Surrogate-model predictions

Task: estimate the ML-estimated r2SCAN+rVV10 result for Ti(0001)/MgB2(10−11) (remark: this method has passed no lab check, and failed one on pairs that react).
Answer: work of separation 3.98 J m-2

Task: estimate the ML-estimated r2SCAN+rVV10 result for the CoAl(110)/Li(111) interface.
Answer: work of separation 2.06 J m-2

Task: estimate the ML-estimated r2SCAN+rVV10 result for the Ag3PS4(010)/CaF2(111) interface.
Answer: work of separation 0.34 J m-2

Q: What does ML-estimated r2SCAN+rVV10 give for the Y2BiO2(101)/TiS2(0001) interface (remark: this method failed a lab check: work of separation)?
A: The work of separation is 1.14 J m-2.

Task: estimate the ML-estimated r2SCAN+rVV10 result for the TaB2(10-11)/Bi2Te2Se(0001) interface (remark: this method failed a lab check: work of separation).
Answer: work of separation 0.6 J m-2

Q: What does ML-estimated r2SCAN+rVV10 give for the In(110)/InN(10-10) interface (remark: this method failed a lab check: work of separation)?
A: The work of separation is 1.51 J m-2.

Task: estimate the ML-estimated r2SCAN+rVV10 result for Fm-3m Ac(111) on I4/mcm Ni2B(101).
Answer: work of separation 3.27 J m-2

Task: estimate the ML-estimated r2SCAN+rVV10 result for the CoPt(100)/ZrB2(11-20) interface.
Answer: work of separation 4.88 J m-2

Task: estimate the ML-estimated r2SCAN+rVV10 result for Pm-3m Mg3NF3(100) on P42/nmc ZrO2(001).
Answer: work of separation 1.11 J m-2

Task: estimate the ML-estimated r2SCAN+rVV10 result for the Cu2ZnSnS4(001)/cubic PbTiO3(100) interface.
Answer: work of separation 1.19 J m-2

Q: What does ML-estimated r2SCAN+rVV10 give for Ce(111)/Al-terminated Nb2AlC(0001) (remark: this method has passed no lab check, and failed one on pairs that react)?
A: The work of separation is 2.79 J m-2.

Task: estimate the ML-estimated r2SCAN+rVV10 result for Ag(111)/V2C(111) (remark: this method has passed no lab check, and failed one on pairs that react).
Answer: work of separation 2.39 J m-2

Q: What does ML-estimated r2SCAN+rVV10 give for the Ta(100)/Pt2Ge(10-11) interface?
A: The work of separation is 5.38 J m-2.

Task: estimate the ML-estimated r2SCAN+rVV10 result for the YB12(111)/VRh3(100) interface.
Answer: work of separation 6 J m-2

Q: What does ML-estimated r2SCAN+rVV10 give for the Cu3Sn(021)/ZrB2(10-11) interface?
A: The work of separation is 2.81 J m-2.

Task: estimate the ML-estimated r2SCAN+rVV10 result for the CaSO4(001)/TbPO4(100) interface.
Answer: work of separation 0.92 J m-2

Task: estimate the ML-estimated r2SCAN+rVV10 result for Pm-3n V3Si(100) on Fm-3m Pd(111).
Answer: work of separation 4.87 J m-2

Q: What does ML-estimated r2SCAN+rVV10 give for the hexagonal CdSe(0001)A/BaMg2Bi2(0001) interface?
A: The work of separation is 0.92 J m-2.

Task: estimate the ML-estimated r2SCAN+rVV10 result for the TaSb2(20-1)/LaMg3(110) interface.
Answer: work of separation 1.9 J m-2

Task: estimate the ML-estimated r2SCAN+rVV10 result for CuPd(110) on Al-ended AlB2(0001) (aluminium diboride structure) (remark: this method has passed no lab check, and failed one on pairs that react).
Answer: work of separation 4.13 J m-2

Q: What does ML-estimated r2SCAN+rVV10 give for the Ac(110)/KYS2(10-14) interface (remark: this method failed a lab check: work of separation)?
A: The work of separation is 0.78 J m-2.

Q: What does ML-estimated r2SCAN+rVV10 give for I4/mmm Sr2TiO4(001) on R-3m NaHoS2(10-14)?
A: The work of separation is 1.4 J m-2.

Task: estimate the ML-estimated r2SCAN+rVV10 result for the BaMoO3(110)/Zr5Ge3(10-10) interface.
Answer: work of separation 2.75 J m-2

Q: What does ML-estimated r2SCAN+rVV10 give for P6/mmm CoSn(20-21) on P4/mmm MnIr(101)?
A: The work of separation is 3.32 J m-2.

Q: What does ML-estimated r2SCAN+rVV10 give for Pm-3m Mg3NF3(100) on I-42m Cu2CdSiTe4(001)?
A: The work of separation is 0.79 J m-2.

Task: estimate the ML-estimated r2SCAN+rVV10 result for the SrO(100)/PtP2(100) interface.
Answer: work of separation 0.64 J m-2

Q: What does ML-estimated r2SCAN+rVV10 give for Pm-3m TbZn(111) on Cmcm TiSi2(010)?
A: The work of separation is 3.02 J m-2.

Task: estimate the ML-estimated r2SCAN+rVV10 result for the Co2MnSi(111)/SrIn2P2(0001) interface (remark: this method failed a lab check: work of separation).
Answer: work of separation 3.35 J m-2

Q: What does ML-estimated r2SCAN+rVV10 give for the rhombohedral Ga2O3(01-12)/CdF2(110) interface?
A: The work of separation is 1.33 J m-2.

Task: estimate the ML-estimated r2SCAN+rVV10 result for the Ag(100)/NiSi(111) interface.
Answer: work of separation 2.35 J m-2

Task: estimate the ML-estimated r2SCAN+rVV10 result for the Y2BiO2(101)/AuSn(0001) interface.
Answer: work of separation 1.49 J m-2

Task: estimate the ML-estimated r2SCAN+rVV10 result for the Cr2AlC(0001)/Au(110) interface.
Answer: work of separation 3.38 J m-2